Ga₂AgSbSe₂ (space group I-4m2, #119) | ML-HSE06 | electronic permittivity 9.6
ScAl2CON (space group R-3m) | ML-HSE06 | electronic permittivity 6.08
titanium pyrophosphate (TiP₂O₇) (space group C2/c, #15) | ML-r²SCAN | electronic permittivity 3.54
NaBiW2O8 (space group P-1) | ML-HSE06 | electronic permittivity 4.26
C₁₁H₁₂F₃NO₂ (space group P2₁, #4) | ML-r²SCAN and r²SCAN+rVV10 | electronic permittivity 2.52
ordered InTe₀.₅Se₂.₅ (space group P1, #1) | ML-HSE06 | electronic permittivity 7.65
LaHS (space group P-6m2, #187) | ML-r²SCAN | electronic permittivity by r2SCAN 6.49
sodium nickel phosphate (NaNiPO₄) (space group R-3, #148) | ML-r²SCAN+U and HSE06 | electronic permittivity 2.77
zinc gallium rhodium oxide (ZnGaRhO₄) (space group Imma, #74) | ML-r²SCAN | electronic permittivity by r2SCAN 5.19
K₂TeF₇ (space group C2/c, #15) | ML-r²SCAN | electronic permittivity 2.32
CuHg2AlTe4 (space group Pmn21) | ML-r²SCAN and r²SCAN+rVV10 | electronic permittivity 10.9
LaCuS2 (space group P-43m) | ML-HSE06 | electronic permittivity 6.91
Li₇PS₂ (space group R-3, #148) | ML-r²SCAN | electronic permittivity 4.65
Sc2Cd2CoNi2O8 (space group P-1) | ML-r²SCANh | electronic permittivity 4.60
Rb2TeSF4 (space group Cmcm) | ML-HSE06 | electronic permittivity 2.57
NaK₃CBr₆ (space group C2/c, #15) | ML-r²SCAN+U+rVV10 and HSE06 | electronic permittivity 2.78
MgCa2N2 (space group P-3m1) | ML-r²SCAN | electronic permittivity 5.42
Sn₂Nb₅Sc₅Mg₃O₂₅ (space group P-1, #2) | ML-r²SCAN+U and HSE06 | electronic permittivity 4.53
BiAsSe₃ (space group R3m, #160) | ML-r²SCAN | electronic permittivity 21.7
gadolinium metaborate (GdB₃O₆) (space group P-1, #2) | ML-HSE06 | electronic permittivity 2.80
magnesium lanthanum titanium oxide (MgLa₄Ti₄O₁₅) (space group P-3c1, #165) | ML-PBEsol | electronic permittivity 6.18
Ba₃SeO₆ (space group R-3, #148) | ML-HSE06 | electronic permittivity 3.54
Tl2HgF4 (space group Cmmm) | ML-r²SCAN | electronic permittivity 3.35
Cs2RbSiF7 (space group Cmmm) | ML-r²SCAN | electronic permittivity by r2SCAN 2.08
MgGa₂P₄O₁₄ (space group P-1, #2) | ML-HSE06 | electronic permittivity 2.67
tantalum vanadium oxide (TaVO₄) (space group I4₁md, #109) | ML-r²SCAN+U and HSE06 | electronic permittivity 5.12
yttrium manganese oxide (Y₂Mn₂O₅) (space group C2/m, #12) | ML-HSE06 | electronic permittivity 4.14
rubidium hafnium fluoride (RbHfF₅) (space group Cmce, #64) | ML-HSE06 | electronic permittivity 2.20
cadmium gallium telluride (CdGa₂Te₄) (space group I-4, #82) | ML-r²SCAN | electronic permittivity by r2SCAN 8.6
Sr3Ca2Y10O20 (space group P4/m) | ML-HSE06 | electronic permittivity 3.55
stannite silver zinc tin sulfide | ML-r²SCAN | electronic permittivity by r2SCAN 6.92
VO₂F·H₂O (space group Pc, #7) | ML-HSE06 | electronic permittivity 3.40